Machine-learning estimates, not calculations

At the ML-predicted r²SCAN+rVV10 level, Pm-3m TmIn3(110) on Pnnm In4Te3(010) (remark: this method failed a lab check: work of separation) shows a work of separation of 0.88 J/m².

At the ML-predicted r²SCAN+rVV10 level, Pnma Co2Si(100) on R-3m RbDyO2(10-14) (remark: this method failed a lab check: work of separation) shows a work of separation of 1.83 J/m².

According to ML-predicted r²SCAN+rVV10, Pna2_1 CdP2(100) on P4_2/mnm GeO2(100) has a work of separation of 0.41 J/m².

At the ML-predicted r²SCAN+rVV10 level, P6_3/mmc Cr2AlC(10-10) on P-3m1 SrZn2As2(10-11) (remark: this method failed a lab check: work of separation) shows a work of separation of 0.97 J/m².

At the ML-predicted r²SCAN+rVV10 level, P6/mmm NbB2(0001) on P6422 TaSi2(0001) shows a work of separation of 5.24 J/m².

At the ML-predicted r²SCAN+rVV10 level, P6_3/mmc Ti3AlC2(0001) on I4/mmm Ca4As2O(001) (remark: this method failed a lab check: work of separation) shows a work of separation of 1.5 J/m².

According to ML-predicted r²SCAN+rVV10, Cu3Au(111) on a Cu2O(111) (cuprite type) substrate (remark: this method failed a lab check: a work of adhesion's change between two substrates) has a work of separation of 1.88 J/m².

According to ML-predicted r²SCAN+rVV10, P4_132 Nb3Al2C(110) on Cc Cu2SiS3(010) (remark: this method failed a lab check: work of separation) has a work of separation of 2.15 J/m².

According to ML-predicted r²SCAN+rVV10, P42/mnm V8N(110) on P-4m2 CdZnTe2(112) [zincblende (110)] (remark: this method failed a lab check: work of separation) has a work of separation of 2.3 J/m².

At the ML-predicted r²SCAN+rVV10 level, Pnma Co2Si(001) on Imm2 Cu2SnTe3(101) shows a work of separation of 2.13 J/m².

At the ML-predicted r²SCAN+rVV10 level, P6_3/mmc Sr(10-10) on Pm-3m NdCd(100) shows a work of separation of 1.45 J/m².

According to ML-predicted r²SCAN+rVV10, P6_422 TaSi2(10-11) on I4/mmm TiGa3(101) has a work of separation of 2.98 J/m².

At the ML-predicted r²SCAN+rVV10 level, Fm-3m Co2MnGe(111) on P-3m1 La2O2S(0001) (remark: this method failed a lab check: work of separation) shows a work of separation of 2.34 J/m².

According to ML-predicted r²SCAN+rVV10, Zn(0001) on a LaPO4(010) (monazite type) substrate (remark: this method failed a lab check: a work of adhesion's change between two substrates) has a work of separation of 0.38 J/m².

According to ML-predicted r²SCAN+rVV10, Fd-3m Ti2C(100) on P4/mmm Ba2Nb5O9(001) has a work of separation of 3.39 J/m².

At the ML-predicted r²SCAN+rVV10 level, Bi(0001) on a CaO(110) (rock salt type) substrate (remark: this method failed a lab check: a work of adhesion's change between two substrates) shows a work of separation of 0.63 J/m².